Approximate values from a learned model for real and hypothetical materials (not calculations).

crystal, functional, remark, hole barrier height [eV]
P63/mmc Pm(0001)/P-4m2 InGaAs2(001) [zincblende (100)] stack, ML-r²SCAN+rVV10 with HSE06 band edges, this method failed a lab check; 4f levels left out, 0.52
Im-3m Na(111) on P4/nmm CaHBr(001), ML-r²SCAN+rVV10 with HSE06 band edges, this method failed a lab check, 4.68
R-3m PdCoO2(0001) on Pnma GdGaO3(110), ML-r²SCAN+rVV10 with HSE06 band edges, this method failed a lab check; 4f levels left out, 3.11
P42/nmc Nb4O5(101)/Ibam SiSe2(010) stack, ML-r²SCAN+rVV10 with HSE06 band edges, this method failed a lab check, 1.86
Fm-3m PtIn2(110) on Fm-3m PoO2(111), ML-r²SCAN+rVV10 with HSE06 band edges, this method failed a lab check, 2.51
Fd-3m NdMg2(110)/P-4m2 InGaSb2(100) [zincblende (110)] stack, ML-r²SCAN+rVV10 with HSE06 band edges, this method failed a lab check; 4f levels left out, 0.14
P63/mmc Ti(10-11)/Fd-3m Y2Ti2O7(110) stack, ML-r²SCAN+rVV10 with HSE06 band edges, this method failed a lab check, 3.98
P-6m2 WN(0001) on P-3m1 HfS2(0001), ML-r²SCAN+rVV10 with HSE06 band edges, this method failed a lab check, 1.58
Fd-3m TiW(111) [bcc (111)]/Fm-3m RbH(100) stack, ML-r²SCAN+rVV10 with HSE06 band edges, this method failed a lab check, 3.55
Fm-3m Au(100) on Pmn21 Cu2MgSiSe4(010), ML-r²SCAN+rVV10 with HSE06 band edges, this method failed a lab check, 1.06
C2/m Ni3Sn4(100)/Pmc21 AlGaN2(010) [wurtzite (10-10)] stack, ML-r²SCAN+rVV10 with HSE06 band edges, this method failed a lab check, 2.25
Pm-3m HfRu(110)/Fm-3m Mg2Sn(111) stack, ML-r²SCAN+rVV10 with HSE06 band edges, this method failed a lab check, 0.11
Immm V3B4(001)/Fm-3m Mg2Ge(111) stack, ML-r²SCAN+rVV10 with HSE06 band edges, this method failed a lab check, 0.53
I4/mmm In(110)/Aea2 Si2CN4(100) stack, ML-r²SCAN+rVV10 with HSE06 band edges, this method failed a lab check, 2.59
P4/mmm TiAlN2(001) [rock salt (100)]/Pm-3m BaZrO3(100) stack, ML-r²SCAN+rVV10 with HSE06 band edges, this method failed a lab check, 4.51
P63/mmc Ru(10-10)/Fm-3m BaO(100) stack, ML-r²SCAN+rVV10 with HSE06 band edges, this method failed a lab check, 2.50
I4/mcm V5Si3(110)/P63/mmc SrIn2P2(0001) stack, ML-r²SCAN+rVV10 with HSE06 band edges, this method failed a lab check, 0.15
P4132 Ta3Al2C(100)/Fm-3m K2SnCl6(110) stack, ML-r²SCAN+rVV10 with HSE06 band edges, this method failed a lab check, 3.74
Immm V3B4(001)/I4/m Ga2Te5(101) stack, ML-r²SCAN+rVV10 with HSE06 band edges, this method failed a lab check, 0.77
I4/mcm Nb5Ge3(211)/Cmcm InPO4(010) stack, ML-r²SCAN+rVV10 with HSE06 band edges, this method failed a lab check, 3.24
Pnma Ru4Si3(001)/I-42d CuInSe2(101) stack, ML-r²SCAN+rVV10 with HSE06 band edges, this method failed a lab check, 0.71
P6/mmm TaB2(10-12)/R-3m NaLuS2(10-14) stack, ML-r²SCAN+rVV10 with HSE06 band edges, this method failed a lab check, 2.50
P63/mmc Ti2AlN(0001)/P21 AsS2(100) stack, ML-r²SCAN+rVV10 with HSE06 band edges, this method failed a lab check, 0.89
P-3m1 ZrTe2(0001) on Fd-3m Si(100), ML-r²SCAN+rVV10 with HSE06 band edges, this method failed a lab check, 0.55